Approximate values from a learned model (not calculations)

According to ML-r²SCAN+rVV10, tetragonal La5AgGeAsAu2S9 (#119) has a ρλ along the most favorable axis of 42.1 ×10⁻¹⁶ Ω m².